Approximate values: calculated results with some random noise added.

For a system consisting of Nb on Sn's site next to a vacancy of O in rutile SnO2 (P42/mnm), the approximate r²SCAN lowest calculated energy vs. the NN pair (charge +3, separation 4.67 Å) is about 0.1 eV.
System: a S_O-Ga_Zn pair in B4 ZnO; functional: approximate r²SCAN; lowest calculated energy vs. the NN pair (charge +1, separation 3.23 Å): -0.2 eV.
With exchange and correlation described by approximate r²SCAN, the lowest calculated energy vs. the NN pair (charge 0, separation 3.57 Å) for a Lu_Hf-F_O pair in monoclinic HfO2 (No. 14) is 0.37 eV.
With approximate r²SCAN, the lowest calculated energy vs. the NN pair (charge 0, separation 3.73 Å) for a Zn_Ga-S_N pair in wurtzite GaN (No. 186) is about 0.45 eV.
For the lowest calculated energy vs. the NN pair (charge 0, separation 4.34 Å) for a F_O-Al_Si pair in zircon-type HfSiO4, the approximate r²SCAN value is 0.73 eV.
Evaluating the lowest calculated energy vs. the NN pair (charge -2, separation 4.27 Å) for an Y_Ti-N_O pair in anatase TiO2 with approximate r²SCAN gives about -0.40 eV.
Our approximate r²SCAN estimate of the lowest calculated energy vs. the NN pair (charge +1, separation 3.34 Å) for a Va_O-B_Si pair in N2 O1 Si2 (No. 36) is 2.89 eV.
For the lowest calculated energy vs. the NN pair (charge 0, separation 3.23 Å) for an O_N-Be_Ga pair in wurtzite GaN (No. 186), the approximate r²SCAN value is about 0.30 eV.
